Machine-learning estimates, not calculations

[ML-predicted r2SCAN+rVV10] monoclinic MoO₂(100)/tetragonal CuAl₂(110) interface: work of separation W_sep = 2.16 J m⁻²
[ML-predicted r2SCAN+rVV10] Fm-3m Ni(110) on P63/mmc Os(10-10): work of separation W_sep = 4.47 J m⁻²
[ML-predicted r2SCAN+rVV10] P63/mmc Ti3Al(10-10) on R-3 ZnSnF6(11-20) (remark: this method failed a lab check: work of separation): work of separation W_sep = 3.86 J m⁻²
[ML-predicted r2SCAN+rVV10] cubic LaNi₂(111)/tetragonal TiGa₃(001) interface: work of separation W_sep = 2.36 J m⁻²
[ML-predicted r2SCAN+rVV10] Ag(001)/Mo-terminated MoB₂(0001) (remark: this method has passed no lab check, and failed one on pairs that react): work of separation W_sep = 2.94 J m⁻²
[ML-predicted r2SCAN+rVV10] C15 YNi₂(111)/α-Pa(110) interface: work of separation W_sep = 3.6 J m⁻²
[ML-predicted r2SCAN+rVV10] tetragonal CoPt(001)/hexagonal Re(101̄0) interface: work of separation W_sep = 5.13 J m⁻²
[ML-predicted r2SCAN+rVV10] hexagonal Co(101̄0)/orthorhombic ScGe₂(021) interface: work of separation W_sep = 3.06 J m⁻²
[ML-predicted r2SCAN+rVV10] cementite-type Cr₃C(011)/hexagonal Ru(101̄1) interface: work of separation W_sep = 5.8 J m⁻²
[ML-predicted r2SCAN+rVV10] Cmcm SrSn(111) on Fd-3m C(100) (remark: this method failed a lab check: work of separation): work of separation W_sep = 2.24 J m⁻²
[ML-predicted r2SCAN+rVV10] orthorhombic ScGe(111)/anti-Ruddlesden-Popper Ca₄P₂O(001) interface (remark: this method failed a lab check: work of separation): work of separation W_sep = 1.07 J m⁻²
[ML-predicted r2SCAN+rVV10] trigonal PtSe₂(0001)/scheelite CaWO₄(112) interface (remark: this method failed a lab check: work of separation): work of separation W_sep = 0.3 J m⁻²
[ML-predicted r2SCAN+rVV10] Fdd2 Au2O3(110) on Cmc21 BaZnF4(010): work of separation W_sep = 1.1 J m⁻²
[ML-predicted r2SCAN+rVV10] hexagonal WB₂(0001)/hexagonal WC(101̄1) interface: work of separation W_sep = 5.46 J m⁻²
[ML-predicted r2SCAN+rVV10] L12 ThRh₃(111)/bcc Na(110) interface: work of separation W_sep = 1.4 J m⁻²
[ML-predicted r2SCAN+rVV10] Os(0001)/tetragonal zirconia-structured ZrO₂(001) (remark: this method failed a lab check: a work of adhesion's change between two substrates): work of separation W_sep = 1.59 J m⁻²
[ML-predicted r2SCAN+rVV10] B2 TbMg(110)/scheelite-type CaZnF₄(001) interface (remark: this method failed a lab check: work of separation): work of separation W_sep = 2.16 J m⁻²
[ML-predicted r2SCAN+rVV10] PbFCl-type NdOCl(001)/tetragonal InGaP₂(001) [zincblende (100)] interface: work of separation W_sep = 0.46 J m⁻²
[ML-predicted r2SCAN+rVV10] cubic Nb₃Sn(111)/A15 Nb₃Au(111) interface: work of separation W_sep = 4.49 J m⁻²
[ML-predicted r2SCAN+rVV10] rutile RuO₂(100)/antifluorite K₂S(110) interface (remark: this method failed a lab check: work of separation): work of separation W_sep = 0.92 J m⁻²
[ML-predicted r2SCAN+rVV10] tetragonal Sn(100)/cubic NiMnSb(110) interface: work of separation W_sep = 1.51 J m⁻²
[ML-predicted r2SCAN+rVV10] Fd-3m LaNi2(100) on Pm-3m PrCd(100): work of separation W_sep = 2.29 J m⁻²
[ML-predicted r2SCAN+rVV10] hexagonal FeSn(0001)/hexagonal Hf₃Al₃C₅(0001) interface: work of separation W_sep = 2.52 J m⁻²
[ML-predicted r2SCAN+rVV10] P4/nmm NdOBr(001) on Pm-3m BaZrO3(110): work of separation W_sep = 0.47 J m⁻²